Estimates, from a fitted model

# ML-estimated band gap [eV]; ML-estimated bulk modulus [GPa]; ML-estimated formation enthalpy [eV atom⁻¹]
Mn2VNdO6: 1.8 111 -2.70
SmCsGeS4: 3.2 24.4 -1.51
ZnIn2S3.6Te0.4: 2.4 44.9 -0.79
AgCs2SbO4: 2.9 33.5 -1.46
Be2.2Zn0.8N2: 3.4 176 -0.93
FeGe3BiO9: 2.7 87 -1.72
La2SeF4: 3.9 83 -3.96
Y2RbBr6Cl: 5.1 14.0 -2.23
Sc2Zr1.52Ce0.48O7: 3.8 175 -3.84
Na2Ba3Se4O12: 4.9 37.7 -1.98
SnZnRb2S4: 3.0 22.4 -1.10
NaSm0.1Gd0.9S2: 3.6 46.3 -2.06
HfS1.7Te0.3: 1.1 37.6 -1.65
Ru2ReSr3O9: 0.21 180 -2.20
SnZr0.88Ti0.12O3: 2.5 42.8 -2.75
Cs3Sb1.7Ga0.3Cl9: 2.9 13.3 -1.61
La4Se3S3.99O0.01: 1.7 67 -2.25
Tl9LuSe6: 0.73 27.0 -0.58
Ge0.96In0.04: 0.61 68 0.03
AgScS2: 2.1 69 -1.43
Sc1.8Fe0.2O3: 3.6 187 -3.67
EuBr0.25H1.75: 1.8 39.3 -0.96
Y2ZnO4: 4.7 136 -3.32
Na2Hg2.85Zn0.15Ge2O8: 2.9 69 -1.39